Surrogate-model predictions

## monoclinic HfO2 (space group P21/c), N on O's site next to interstitial Ni
ML-estimated HSE06 results
complex binding energy, N_O(+2) + Ni_i(+2) → N_O–Ni_i(+4): -0.44 eV

## zinc-blende GaAs (space group F-43m), nearest-neighbour pair of an interstitial Na atom and Re at a site normally held by Ga
ML-HSE06 results
remark: shallow levels aren't counted
transition level above valence band (+1/0): 0.93 eV

## 3C-SiC, Ge_C substitutional defect in the first coordination shell of substitutional Be on the Si site
estimated HSE06 results
binding energy of the neutral pair: 2.04 eV

## hexagonal La2O3, B atom occupying a La site next to a Ni interstitial
ML-predicted HSE06 results
stabilization energy of the pair in B_La(0) + Ni_i(+3) → B_La–Ni_i(+3): 1.37 eV

## α-Al2O3, complex of a gallium atom occupying an aluminum site and substitutional nitrogen on the oxygen sublattice
ML-estimated HSE06 results
energy released by the reaction Ga_Al(0) + N_O(-1) → Ga_Al–N_O(-1): 0.24 eV

## α-quartz SiO2 (space group P3221), Fe_Si-F_i complex
estimated HSE06 results
binding energy for Fe_Si(-1) + F_i(-1) → Fe_Si–F_i(-2): -0.86 eV

## GeO2, Fe atom at an interstitial site in charge state +1, rutile
ML-estimated r2SCAN results
hopping barrier for long-range diffusion: 0.33 eV

## cubic BN, Ca_B-Mn_i complex
ML-HSE06 results
binding energy (positive if they attract) (Ca_B(-1) + Mn_i(+2) → Ca_B–Mn_i(+1)): 2.56 eV

## rock-salt MgO, Sn on the Mg sublattice paired with the P-on-O substitution at nearest-neighbour distance
estimated HSE06 results
binding energy, neutral complex from neutral partners: 3.11 eV

## hexagonal GaN, Cd substituting for Ga paired with the vanadium interstitial
ML-HSE06 hybrid DFT results
remark: shallow levels aren't counted
transition level above valence band (+1/0): 2.59 eV

## monoclinic ZrO2, substitutional In on the Zr site in the first coordination shell of an interstitial H atom
ML-predicted HSE06 results
neutral-state association energy: 4.88 eV

## elemental silicon, single vacancy paired with vanadium in an interstitial position
ML-predicted HSE06 results
binding energy (positive if they attract) (between neutral defects): 3.05 eV